{"compound": "cubic BN(110) covered by trigonal Pr2O2S(0001)", "method": "ML-r2SCAN+rVV10", "remark": "this method failed a lab check", "work of separation [J/m²]": 1.19}
{"compound": "α-aluminum", "system": "single iridium impurity atom", "method": "ML-DFT (r2SCAN)", "heat of solution from its element [eV]": -2.21}
{"compound": "InGaAs2 with an a-Ca0.7Si0.3O0.95N0.24 overlayer", "method": "ML-r2SCAN with hybrid band edges", "remark": "a learned potential made the glass; this method failed a lab check", "electron barrier [eV]": 2.56}
{"compound": "RbLiN2", "space_group": "I4/mmm", "system": "(103) surface", "method": "an ML model of the study of adsorption in HSE06+D4 (starting from r2SCAN's structures)", "adsorption energy of H by HSE06+D4 [eV]": -0.32}
{"compound": "Cd0.375Hg0.625Te/Hg0.375Cd0.625S0.25Te0.75 heterostructure, coherently strained to (001)-oriented CdTe", "method": "ML-HSE06 + spin-orbit coupling", "remark": "this method failed a lab check", "electron barrier from the first layer into the second [eV]": 0.11}
{"compound": "Ca2Mg3Cd4Mo3O18", "space_group": "P-1", "method": "ML-DFT (r2SCAN)", "electronic permittivity": 4.22}
{"compound": "Sc5Si2Te7", "space_group": "Cc", "method": "ML-DFT (r2SCAN)", "formation energy [eV/atom]": -1.09}
{"compound": "KZr2N3", "space_group": "R3m", "system": "neutral N vacancy, N-rich growth conditions", "method": "ML-DFT (r2SCAN)", "formation energy [eV]": 3.55}
{"compound": "Sr2P2S6", "space_group": "P21/c", "system": "F replacing S", "method": "ML-hybrid DFT (HSE06)", "remark": "further charges may be stable", "transition level above valence band (+1/0) [eV]": 1.92}
{"compound": "amorphous Sb11Si5Te59Se25", "method": "ML-r2SCAN+D3", "remark": "a learned potential made the glass", "predicted gap without tail states [eV]": 1.01}
{"compound": "Ag2NaTlF6", "space_group": "Fm-3m", "method": "ML-hybrid DFT (HSE06)", "predicted band gap [eV]": 2.65}
{"compound": "a-HfSiO4 with a TiW metal gate", "method": "ML-DFT (r2SCAN)", "remark": "a learned potential made the glass", "unrelaxed work of separation [J/m²]": 2.73}